At the ML-r2SCAN level, monoclinic CsSrICl2 [P21, No. 4] shows a high-frequency dielectric constant of 2.68.
At the ML-HSE06 level, hexagonal Hg3Ti3O6(BO3)2 [P-62m, No. 189] shows a high-frequency dielectric constant of 5.10.
At the ML-HSE06 level, MnAg2GeB6S13 [P-3m1] shows a high-frequency dielectric constant of 6.54.
According to ML-r²SCAN+U and HSE06, Rb3SrNp2O9 [P3m1] has a high-frequency dielectric constant of 3.64.